Compound & Theory & Remark & Result \\
\hline
In0.4375Al0.0625Ga0.5As0.5P0.5/ZnS on GaAs(110) & ML-HSE06 with spin–orbit coupling & this method failed a lab check & VBM of In$_{0.4375}$Al$_{0.0625}$Ga$_{0.5}$As$_{0.5}$P$_{0.5}$ relative to ZnS 1.25 eV \\
non-crystalline silicon scandium oxide (Si$_{0.66}$Sc$_{0.34}$O$_{1.83}$) & an ML model of a learned potential & - & ρ$_{mass}$ 2.63 g/cm3 \\